# ML estimates for materials that may not exist

When a-SiAlBOxNy (Si:Al:B = 74:22:4, O:N = 36:64) is calculated with ML-r²SCAN+rVV10 (remark: a learned potential made the glass), the Young's modulus is 193 GPa. We ran ML-r²SCAN+rVV10 on amorphous B oxynitride with 22% N (remark: a learned potential made the glass) and found that its Young's modulus is 55 GPa. We ran ML-r²SCAN+rVV10 on amorphous Al56Bi26Au18 oxynitride with 44% N (remark: a learned potential made the glass) and found that its Young's modulus is 104 GPa. We ran ML-r²SCAN+rVV10 on amorphous Y95Si5 oxide (remark: a learned potential made the glass) and found that its Young's modulus is 111 GPa. We ran ML-r²SCAN+rVV10 on amorphous Ge58Ni42 oxide (remark: a learned potential made the glass) and found that its Young's modulus is 72 GPa. When a-In0.21Ge0.18Se0.61 is calculated with ML-r²SCAN+rVV10 (remark: a learned potential made the glass), the Young's modulus is 27 GPa. We ran ML-r²SCAN+rVV10 on Nb0.71Al0.29 amorphous alloy (remark: a learned potential made the glass) and found that its Young's modulus is 133 GPa. We ran ML-r²SCAN+rVV10 on a-Hf0.61Ti0.24Si0.15O2 (remark: a learned potential made the glass) and found that its Young's modulus is 128 GPa. We ran ML-r²SCAN+rVV10 on amorphous S62Sr38 oxynitride with 52% N (remark: a learned potential made the glass) and found that its Young's modulus is 54 GPa. When a-B0.04C0.93N0.03 (ρ = 2.672 g/cm³) is calculated with ML-r²SCAN+rVV10 (remark: a learned potential made the glass), the Young's modulus is 442 GPa. We ran ML-r²SCAN+rVV10 on a-SiAlNbOxNy (Si:Al:Nb = 57:24:19, O:N = 50:50) (remark: a learned potential made the glass) and found that its Young's modulus is 157 GPa. We ran ML-r²SCAN+rVV10 on a-Al0.78Zn0.14Hf0.08O1.47 (remark: a learned potential made the glass) and found that its Young's modulus is 149 GPa.